# Approximate values from a learned model for known or invented materials (not simulated directly)

With ML-DFT (r2SCAN), we obtain for MgAl12As3 [P4/mmm] an E$_{coh}$ with spin-orbit coupling of 3.3 eV/atom.